Predictions of a model fitted to DFT for possibly hypothetical materials (not calculations).

1. cubic CaS(100)/rhombohedral PdCoO<sub>2</sub>(01-12) interface: ML-r2SCAN+rVV10 (remark: this method failed a lab check) work per unit area to separate the interface into two free surfaces 0.83 J/m^2
2. rhombohedral InF<sub>3</sub>(01-12)/cubic AlSb(100) interface: ML-r2SCAN+rVV10 (remark: this method failed a lab check) work per unit area to separate the interface into two free surfaces 1.62 J/m^2
3. cubic ThN(100)/hexagonal MoSe<sub>2</sub>(0001) interface: ML-r2SCAN+rVV10 (remark: this method failed a lab check) work per unit area to separate the interface into two free surfaces 1.17 J/m^2
4. Pnma Bi2S3(100) on Cmcm DyCl3(021): ML-r2SCAN+rVV10 (remark: this method failed a lab check) work per unit area to separate the interface into two free surfaces 0.21 J/m^2
5. hexagonal Ta<sub>2</sub>AlC(0001)/orthorhombic TiGe<sub>2</sub>(010) interface: ML-r2SCAN+rVV10 (remark: this method failed a lab check) work per unit area to separate the interface into two free surfaces 3.91 J/m^2
6. trigonal HfSe<sub>2</sub>(0001)/tetragonal PtS(001) interface: ML-r2SCAN+rVV10 (remark: this method failed a lab check) work per unit area to separate the interface into two free surfaces 0.40 J/m^2
7. rhombohedral RbTmO<sub>2</sub>(0001)/hexagonal K<sub>3</sub>Bi(10-10) interface: ML-r2SCAN+rVV10 (remark: this method failed a lab check) work per unit area to separate the interface into two free surfaces 0.49 J/m^2
8. face-centered cubic Ag(111)/cubic RbBr(100) interface: ML-r2SCAN+rVV10 (remark: this method failed a lab check) work per unit area to separate the interface into two free surfaces 0.36 J/m^2
9. face-centered cubic Au(110)/tetragonal WO<sub>3</sub>(001) interface, lattice match 2: ML-r2SCAN+rVV10 (remark: this method failed a lab check) work per unit area to separate the interface into two free surfaces 0.52 J/m^2
10. ZnO (101̄0) with a K₂PtCl₆ (100) overlayer: ML-r2SCAN+rVV10 (remark: this method failed a lab check) work per unit area to separate the interface into two free surfaces 0.40 J/m^2
11. R-3c NdAlO3(10-14) on I-42d ZnGeP2(110): ML-r2SCAN+rVV10 (remark: this method failed a lab check) work per unit area to separate the interface into two free surfaces 1.49 J/m^2
12. tetragonal Y<sub>2</sub>Ge<sub>2</sub>O<sub>7</sub>(001)/rhombohedral ScAlCO(01-12) interface: ML-r2SCAN+rVV10 (remark: this method failed a lab check) work per unit area to separate the interface into two free surfaces 1.53 J/m^2